Machine-learning estimates (not first-principles results):

Mg5Mn35Pd16 (P-6m2) | ML-DFT (r2SCAN) | maximum atomic magnetic moment μ_max 4.2 μ_B